Properties predicted by machine learning for possibly hypothetical materials (not simulated directly).

Calculations on ZrC(100)/Bi2Se3 monolayer with ML-r²SCAN+rVV10 with HSE06 band edges (remark: this method failed a lab check) yield an n-type Schottky barrier of -0.85 eV.

With ML-DFT (r2SCAN), we obtain for tungsten manganese boride (W3MnB3) (Cmcm, orthorhombic) an elastic shear modulus of 203 GPa.

With ML-HSEsol, we obtain for Be2PN3 (Cmc21, orthorhombic) (remark: without LO-TO splitting) a highest optical phonon frequency at Γ of 1087 cm⁻¹.

Calculations on GaSbTe (Cm) (at 300 K) with ML-r²SCAN+rVV10 yield an isotopically pure lattice thermal conductivity of 4.5 W/mK.

With ML-DFT (r2SCAN), we obtain for the (201) facet of hafnium(IV) nitride (Hf3N4) (C2/m, monoclinic) (from the bulk band edges) an ionization energy of 5.56 eV.

With ML-r²SCAN+rVV10 with HSE06 band edges, we obtain for Cd(0001) on top of KTaO3(110) (cubic perovskite type) an n-type Schottky barrier of -0.53 eV.

With ML-r²SCAN+rVV10, we obtain for K3VIn2FeTe8 (Pmmn) a B_0 of 22.6 GPa.

With ML-r²SCAN+rVV10, we obtain for Ga(NO3)(OH)2(10-1) (P21, monoclinic) a γ_surf of 0.48 J m-2.

With ML-r²SCAN+rVV10 with HSE06 band edges, we obtain for W(110) on top of MoO3(100) (molybdite type) an n-type Schottky barrier of 0.35 eV.

With ML-DFT (r2SCAN), we obtain for Si0.41Sr0.38La0.21O1.046N0.313 glass (remark: a learned potential made the glass) an estimated E_g including tail states of 2.94 eV.

With ML-r²SCAN+rVV10, we obtain for the (11-20) surface of ZnGaAsTe (R3m) (from the bulk band edges) an ionization energy of 5.07 eV.

With ML-DFT (r2SCAN), we obtain for CsRbBa2Hf2Ta2O12(170) (Cmcm, orthorhombic) a γ_surf of 0.91 J m-2.